{"compound": "NiV2S6", "space_group": "C2/m", "method": "ML-r²SCAN+rVV10", "highest plasma frequency [eV]": 2.83}
{"compound": "Ca3Pt2Ga9", "space_group": "Immm", "method": "ML-DFT (r2SCAN)", "highest plasma frequency [eV]": 4.51}
{"compound": "tetragonal calcium niobium platinum germanide Ca2NbPt4Ge3", "space_group": "P-4m2", "method": "ML-DFT (r2SCAN)", "highest plasma frequency [eV]": 2.78}
{"compound": "rhombohedral Y5Ir4Sc10 intermetallic", "space_group": "R-3m", "method": "ML-DFT (r2SCAN)", "highest plasma frequency [eV]": 1.81}
{"compound": "Y3ZrGa3Ge2", "space_group": "P-62m", "method": "ML-DFT (r2SCAN)", "highest plasma frequency [eV]": 2.50}
{"compound": "hexagonal TaBInO6", "space_group": "P6_3mc", "method": "ML-DFT (r2SCAN)", "highest plasma frequency [eV]": 1.41}
{"compound": "hexagonal cadmium tantalum sulfide CdTaS2", "space_group": "P6_3/mmc", "method": "ML-DFT (r2SCAN)", "highest plasma frequency [eV]": 4.15}
{"compound": "orthorhombic barium titanium copper arsenide BaTi2CuAs4", "space_group": "Cmcm", "method": "ML-DFT (r2SCAN)", "highest plasma frequency [eV]": 2.97}
{"compound": "hexagonal scandium boride ScB2", "space_group": "P6/mmm", "method": "ML-DFT (r2SCAN)", "highest plasma frequency [eV]": 6.00}
{"compound": "MgPd2Al3", "space_group": "C2/m", "method": "ML-DFT (r2SCAN)", "highest plasma frequency [eV]": 5.53}
{"compound": "monoclinic Ti4AsTeSe2", "space_group": "P2/m", "method": "ML-r²SCAN+rVV10", "highest plasma frequency [eV]": 2.78}
{"compound": "monoclinic Hf7Zr5Zn3Os3 intermetallic", "space_group": "Cm", "method": "ML-DFT (r2SCAN)", "highest plasma frequency [eV]": 2.57}
{"compound": "tetragonal neptunium telluride NpTe2", "space_group": "P4/nmm", "method": "ML-r²SCAN+rVV10", "highest plasma frequency [eV]": 5.34}
{"compound": "rhombohedral calcium iridium silicide Ca2IrSi", "space_group": "R3m", "method": "ML-r²SCAN+rVV10", "highest plasma frequency [eV]": 5.13}
{"compound": "rhombohedral zinc zirconium sulfide ZnZr6S12", "space_group": "R-3", "method": "ML-DFT (r2SCAN)", "highest plasma frequency [eV]": 1.90}
{"compound": "orthorhombic V2FeMo9Pb4Au8", "space_group": "Immm", "method": "ML-DFT (r2SCAN)", "highest plasma frequency [eV]": 3.43}